- HfPdO4 in P-1, #2, oxygen vacancy migration, ion charge: -2, path: the easiest: ML-HSE06 on a learned potential's paths migration energy 1.10 eV
- amorphous SiO2–HfO2 dielectric stack incorporating a layer of Li–Dy–O with cation fractions of 75% Li and 25% Dy: ML-DFT-r2SCAN (remark: a learned potential made the glass; this method failed a lab check; the HfO2 is largely crystalline) threshold voltage shift -0.763 V
- ordered Ga0.75Al0.25Te in P3m1, #156, neutral tellurium vacancy, Te-rich regime: ML-r²SCAN+rVV10 formation energy 2.61 eV
- Nd2Zr2O7 in Fd-3m, (100) surface: an ML model of the study of adsorption in HSE06+D4 (starting from r²SCAN's structures) OH adsorption energy (HSE06+D4) -0.34 eV
- fcc Os, V at infinite dilution: ML-DFT-r2SCAN ΔH_sol (elemental solute reference) -1.00 eV
- NaAuF4 in C2/c, #15, fluorine vacancy: ML-r²SCAN with HSE06 band edges (remark: further charges may be stable) (0/−1) defect level above the top of the valence band 4.05 eV
- Ag2ZnGeS4 in I-4, #82, aluminum incorporated on the germanium sublattice: ML-r²SCAN with HSE06 band edges (remark: further charges may be stable) (0/−1) defect level above the top of the valence band 0.15 eV
- Dy(CO3)(OH) in P212121: ML-DFT-r2SCAN m_h 4.7 m_0
- Na2ZrSnO5 in P21/c, #14: ML-DFT-r2SCAN bulk modulus K 107 GPa
- amorphous silicon germanium aluminum oxide (Si0.7Ge0.25Al0.05O1.975): ML-r²SCAN with HSE06's shift (remark: a learned potential made the glass; this method failed a lab check) predicted E_g (Tauc) 5.91 eV
- Sc8Ge2C7(01-12) surface in P-3m1, #164: ML-DFT-r2SCAN electron work function 3.68 eV
- In0.25Ga0.75As/Hg0.1875Zn0.8125Se0.875Te0.125 on InP(001): ML-HSE06 with spin–orbit coupling (remark: this method failed a lab check) hole barrier from the first layer into the second layer 0.55 eV